These calculated values have been blurred a little, so none is exact

approximate HSE06 run on wurtzite AlN, nearest-neighbour pair of the Sc-on-Al substitution and one Ga atom in place of a host Al atom (remark: at or just beyond a band edge in HSE06) finished: CBM-referenced depth of ε(0/-1) = -0.25 eV
approximate HSE06 run on diamond cubic Si in Fd-3m, Sn on Si's site next to interstitial H finished: +1/-1 thermodynamic level below the CBM = -0.13 eV